# Values estimated by a neural network (not first-principles results)

ML-r²SCAN with HSE06 band edges run on ordoñezite (O6Sb2Zn), point defect Se_Sb (remark: further charges may be stable) finished: (+/0) thermodynamic transition level above the valence band edge = 2.14 eV
ML-r²SCAN with HSE06's shift run on amorphous Ge14Te62Se24 (remark: a learned potential made the glass; this method failed a lab check) finished: predicted optical band gap (Tauc) = 0.74 eV
ML-r2SCAN run on BAl4N5 (I-4m2), (100) surface finished: IP = 5.24 eV
ML-r²SCAN+U and HSE06 run on rhombohedral FeO6SbZn2 (#146) finished: high-frequency dielectric constant = 4.49
ML-r2SCAN run on LiMgB13C (Ima2) (remark: without LO-TO splitting) finished: ω_max(Γ) = 1217 cm⁻¹
ML-PBEsol run on hexagonal NSc (21-30) (#187) finished: E_surf = 1.80 J/m^2
ML-PBEsol run on hexagonal GePrRh4 (#191) (remark: 4f levels left out) finished: predicted energy gap = 0.00 eV
ML-r2SCAN run on Mg4Ca3Pd17 (P-43m), neutral Pd vacancy, Pd-rich finished: formation energy E_f = 0.43 eV
ML-r2SCAN run on tetragonal BeGa2Te4 (#82) finished: predicted energy gap = 1.25 eV
ML-r²SCAN+rVV10 run on R-3c Ga2O3(01-12) on Fm-3m K2Se(111) (remark: this method failed a lab check) finished: ideal work of separation = 0.58 J/m^2
ML-HSE06 run on cubic La2Po3 (#206) finished: high-frequency dielectric constant = 8.1
ML-r²SCAN+rVV10 run on amorphous La54Ca46 alloy (1.971 g/cc) (remark: a learned potential made the glass) finished: formation energy per atom = 0.12 eV/atom
ML-r²SCAN+U run on triclinic CaCu15F41MnNi6 (#2) finished: bulk modulus = 82 GPa
an ML model of the study of a defect (r²SCAN, against HSE06's band edges) run on monoclinic LuNbO4 (#15), point defect C_i (remark: further charges may be stable) finished: formation energy of the defect with the Fermi level at mid-gap, under growth conditions that favour it = 3.73 eV
an ML model of a learned potential run on a-SiO2-Al2O3 (molar ratio 77.3:22.7) finished: density (d) = 2.36 g/cc
ML-HSE06+SOC run on InP0.9375Sb0.0625/InAs0.25P0.75 on InP0.9375Sb0.0625(110) (remark: this method failed a lab check) finished: VBO (InP0.9375Sb0.0625 − InAs0.25P0.75) = 0.03 eV